Properties predicted by machine learning for materials that may not exist (not calculations).

| Formula | Space group | Method | Hole effective mass m_h* [mₑ] |
|---|---|---|---|
| monoclinic C₆H₄CuCl₆O₂ | P2₁/m | ML-r2SCAN+rVV10 | 10 |
| Pb4VO5(BO3) | P21/c | ML-r2SCAN meta-GGA | 3 |
| orthorhombic In₂TiNb₁₂O₃₃ | Cmmm | ML-r2SCAN meta-GGA | 5 |
| orthorhombic K₂Sn₂AsO₄F₇ | Pnma | ML-r2SCAN meta-GGA | 9 |
| orthorhombic As₂PN₃ | Cmcm | ML-r2SCAN meta-GGA | 0.6 |
| trigonal NiHfTeO₆ | P3̄1c | ML-r2SCAN+U | 4 |
| orthorhombic RbLiHfO₃ | Cmcm | ML-r2SCAN meta-GGA | 2.4 |
| rhombohedral RbPd₂O₃ | R3̄m | ML-r2SCAN+rVV10 | 2.2 |
| tetragonal C₁₀H₇FSc₂O₂ | I4̄2d | ML-r2SCAN+rVV10 | 7 |
| C20H26N4SnO8 | P-1 | ML-r2SCAN+rVV10 | 11 |
| cubic PbMgS₃ | Pm3̄m | ML-r2SCAN meta-GGA | 0.7 |
| trigonal NaSrScF₆ | P3̄1c | ML-r2SCAN meta-GGA | 21 |